Surrogate-model predictions for known or invented materials (not calculations)

When a substitutional Ce impurity at the Cd site in chalcopyrite CdSiSb$_2$ (in the growth that favours it most) is calculated with ML-r²SCAN+rVV10 with HSE06 band edges (remark: further charges may be stable), the midgap formation energy is 2.2 eV.
We ran ML-r²SCAN on the (100) face of SrPtAs$_2$ (Cmcm, orthorhombic) and found that its surface energy is 0.6 J m⁻².
We ran ML-GGA-PBEsol on the (10$\bar{1}$7) face of CuHg$_2$Pd$_4$Au (R$\bar{3}$m, rhombohedral) and found that its surface energy is 1.2 J m⁻².
When cubic ZnSe(110) on a chalcopyrite-type CuPN$_2$(100) substrate is calculated with ML-r²SCAN+rVV10 with HSE06 band edges, the barrier height for holes going from ZnSe to CuPN$_2$ is 0.1 eV.
When the (100) face of RbLuO$_2$ (Fdd2, orthorhombic) is calculated with ML-r²SCAN, the surface energy is 0.6 J m⁻².
We ran ML-r²SCAN+rVV10 with HSE06 band edges on monoclinic ZrSe$_3$(001) on a cubic InP(100) substrate and found that its barrier height for holes going from ZrSe$_3$ to InP is -0.4 eV.
We ran ML-r²SCAN on ZnO(000$\bar{1}$) covered by TaC and found that its specific interfacial energy is -1.8 J m⁻².
When the Zn(0001)/Si$_2$N$_2$O(010) (sinoite structure) interface is calculated with ML-r²SCAN+rVV10 with HSE06 band edges, the n-type barrier height is 4.1 eV.
When the (10$\bar{1}$2) face of Sc$_2$AgSe (P$\bar{6}$m2, hexagonal) is calculated with ML-r²SCAN+rVV10, the surface energy is 1.1 J m⁻².
When SrCaFe$_4$O$_8$ (P$\bar{3}$1m, trigonal) (at 300 K) is calculated with ML-r²SCAN+U, the isotope-pure lattice thermal conductivity (LTC) is 2.0 W m⁻¹ K⁻¹.
We ran ML-r²SCAN on Sr$_{16}$CaSi$_3$NiPd$_2$ (P6$_3$/mmc, hexagonal) and found that its bulk resistivity at room temperature is 103 uOhm cm.
We ran ML-r²SCAN+rVV10 on amorphous BAlSiO$_x$N$_y$ (B:Al:Si = 76:19:5, O:N = 24:76) (remark: a learned potential made the glass) and found that its modulus of elasticity in tension is 150 GPa.
When Pt$_2$CuAg (R$\bar{3}$m, rhombohedral) is calculated with ML-r²SCAN+rVV10, the G is 70 GPa.
We ran ML-r²SCAN+rVV10 with HSE06 band edges on the cubic VN(100)/orthorhombic InGaN$_2$(110) [wurtzite (10-10)] interface (remark: this method failed a lab check) and found that its n-type barrier height is -0.2 eV.
We ran ML-r²SCANh on NaYO2 (R-3m) and found that its formation enthalpy is -3.1 eV atom⁻¹.
We ran ML-r²SCAN on LaTmS$_3$ (Pnma, orthorhombic) and found that its B$_0$ is 78 GPa.